Estimates, from a fitted model

compound | ML-estimated forbidden gap [electronvolts]
Rb2AgBiBr0.9Cl5.1 is 2.66
Sn0.92Al0.08O2 is 4.02
Sr3S3FO8 is 5.44
Ca2GdNbO6 is 4.06
Na2Ag3Sb3S7 is 1.87
TaNi2N3 is 1.20
AgBi2Te3I (F-43m, no. 216) is 0.43
SnP2 is 0.88
Sr(NH3)2Cl2 is 6.11
Ca2NiIrO6 (P21/c, no. 14) is 0.49
Sr3AlRhO6 is 2.69
Y4B2O9 is 6.00
Tm2O2Te is 2.08
Pna21 ZnAgAsS4 is 2.09
CoCr2MnO6 is 1.45
K2CuSiSe4 is 2.15
BaGa2O4 is 4.99
Rb2SiTeO6 is 4.26
BaLiCl3 is 7.90
EuBi4S7 is 0.85
BaTm1.8Ni0.2ZnO5 is 3.44
Sn2SiS4 (P21/c, no. 14) is 2.30
Ru0.0485Pt0.9215O2 is 1.23
Zn2AsNa0.15H2.85O6 is 4.52